Estimates from a network trained on simulations.

[ML-r2SCAN meta-GGA] PRhZnIn (F-43m): plasma frequency = 5.70 eV
[ML-r2SCAN meta-GGA] amorphous Zn58Ge42 oxide (remark: a learned potential made the glass): static dielectric constant = 10.8
[ML-r2SCAN meta-GGA] MgNi5As2 (Immm): bulk modulus = 147 GPa
[ML-r²SCAN+rVV10] portlandite (Ca(OH)2), H_O + O_H antisite pair, charge: 0: energy to exchange two nearby atoms = 4.62 eV
[ML-HSE06 + SOC] In0.625Ga0.375Sb/AlSb on ZnTe(110) (remark: this method failed a lab check): hole barrier from the first layer into the second = 0.63 eV
[ML-r²SCAN+rVV10 with HSE06 band edges] MnAl (101) [P4/mmm]/Ta2O5 (110) [C2/c] stack (remark: this method failed a lab check): electron barrier = 1.04 eV
[ML-r2SCAN meta-GGA] NiPd2Pt6 (C2/m): formation energy = -0.04 eV/atom
[ML-HSE06 hybrid DFT] YVSe4 (P-1), (2-10) surface plane, from the bulk band edges: ionization potential = 6.46 eV
[ML-r²SCAN+rVV10 with HSE06 band edges] B2O3 (01-11) [P3121] on RuAl2 (001) [Fddd]: valence offset (film less substrate) = -5.46 eV
[an ML model of a dielectric-dependent hybrid + SOC] Ca0.5Pb0.5SnO3/SrSnO3 heterojunction on SrTiO3(001) (remark: this method failed a lab check): electron barrier from the first layer into the second = -0.40 eV
[ML-r²SCAN+rVV10] C6H12N2S2 (P21/c): bulk modulus = 12.9 GPa
[ML-HSE06 + SOC] Al0.4375Ga0.5625As/AlP on InP(001) (remark: this method failed a lab check): electron barrier from the first layer into the second = -0.41 eV